A fitted model's guesses for real and hypothetical materials

| compound | symmetry | theory | predicted E_gap [eV] |
|---|---|---|---|
| ZnCdTi₂P₄ | No. 10 | ML-DD-RSH-CAM with spin-orbit coupling | 0.07 |
| MoGe₁₅(RuN₂)₈N₁₆ | No. 8 | ML-HSE06 hybrid DFT | 1.54 |
| GdTiSiO₅ | No. 2 | ML-HSE06 hybrid DFT | 2.83 |
| Ga₉Sb₇Se₉ | No. 14 | ML-HSE06 hybrid DFT | 1.51 |